Estimates, from a fitted model

Columns: ML-estimated direct band-gap energy [eV]; ML-estimated bulk modulus [GPa]; ML-estimated highest Γ-point phonon frequency [meV]; ML-estimated enthalpy of formation [eV/atom]
Si0.0515Sn0.9785Te = 0.19 37 9.18 -0.29
rhombohedral YbGa2O4 (R-3m, No. 166) = 3.0 170 90.8 -2.8
S2IrSi = 1.9 120 72.1 -0.70
orthorhombic CsSrTmS3 (Cmcm, No. 63) = 3.8 42 35.4 -2.2
monoclinic Na2ZrN2 (C2/m, No. 12) = 2.9 90 69.8 -1.0
Tl2In2Te3S = 1.1 22 34.2 -0.44
Cs2Sb2SeS3 = 2.3 16 41.7 -0.8
Rb2PdN2 = 1.9 31 140 -0.19
Sn0.97In0.03S = 1.3 33 34.1 -0.51
TeF6 = 7.5 9 91.0 -2.1
Al3Ga8In2N13 = 3.6 180 94.3 -0.8
KDyTe2 = 2.7 30 18.7 -1.6
orthorhombic Ge0.6Sn0.4S (Pnma, No. 62) = 1.4 37 39.4 -0.45
Pb0.5Sr0.5Ti0.99Mn0.01O3 = 3.5 120 94.3 -3.0
MnCdIn2SeS4 = 2.2 49 42.7 -0.79
Si9Ni3Mo3As9P = 0.9 120 59.4 -0.30
K2In3AgS6 = 2.8 33 43.4 -0.9
BiSeCl = 1.7 30 28.2 -0.67
AgAsCs2Se4 = 1.9 15 35.7 -0.70
Ca0.7Sr0.3Te = 3.6 40 23.4 -1.9
MgI2Cl8 = 3.0 10 51.5 -0.78
(CH3NH3)3As2I9 = 2.4 10 330 -0.28
BiS0.65Se0.35I = 1.5 24 34.1 -0.39
Cu2GaScS4 = 2.5 79 49.1 -1.1